Rough figures, taken from calculations and perturbed at random

The N_O-Si_Ga complex in InGaZnO4 (P2/m) (an ordered alloy) was studied in approximate HSE06, where its ε(+1/0) referenced to the valence band edge equals 1.37 eV.

Within approximate HSE06, Mg in place of one Si atom in 4H-SiC is found to have a -1/-2 charge-state transition energy above the VBM of 1.18 eV.